Estimates, from a fitted model

# ML-estimated lattice constant c [Angstrom]; ML-estimated tensile modulus [GPa]
(NH₄)₂SbI₆ (I4₁/amd, tetragonal), 10.59, 14
NaMnI₆ (R3̄, rhombohedral), 17.62, 15
SbDyV₂O₈ (I4₁/amd, tetragonal), 7.66, 130
Ag₂CoSnSe₄ (I4̄2m, tetragonal), 11.67, 42
SmPd₅N₂ (I4/mmm, tetragonal), 7.50, 130
Gd5Si3SO12 (P63/m), 6.74, 150
Pt3Ge0.22In1.78S2 (R-3m), 17.41, 90
BaFeTiP₃O₁₂ (R3̄, rhombohedral), 18.22, 120
SnH₆CBr₃N₃ (P6₃/m, hexagonal), 8.63, 15
CeSbPt₂ (I4/mmm, tetragonal), 9.62, 110
Ba₂CaN₂ (I4/mmm, tetragonal), 12.17, 51
LaGa₁.₃₂Si₀.₆₈ (I4₁/amd, tetragonal), 15.21, 120
Au₃InFeSe₇ (P6₃, hexagonal), 10.39, 42
Cs₃ZnH₅ (I4/mcm, tetragonal), 9.96, 21
Co₅Ge₃ (I4/mcm, tetragonal), 5.87, 200
CsAlH₄ (I4₁/a, tetragonal), 9.23, 14
Sr₂Cl₂Se (P3̄m1, trigonal), 9.59, 50
Tl₂Ti₉Se₁₁ (R3̄, rhombohedral), 12.59, 90
Sm₇H₂F₁₂ (P6̄, hexagonal), 6.28, 90
AgCSe (P63/mmc), 7.03, 41
Ba₂CuO₂Br₂ (I4/mmm, tetragonal), 18.14, 63
KMnBO3 (P-6), 6.17, 78
Cu₆Sb₂Pd (P6̄2m, hexagonal), 3.902, 90
Tl₉LaTe₆ (I4/m, tetragonal), 11.29, 38